ML-r2SCAN gives PtMnAs (P4/nmm, tetragonal) an optical absorption per unit volume of a small spherical particle in water between 400 and 700 nm of 15 μm²/μm³. ML-r2SCAN gives EuIr2Zn2 (I4/mmm) an optical absorption per unit volume of a small spherical particle in water between 400 and 700 nm of 14 μm²/μm³.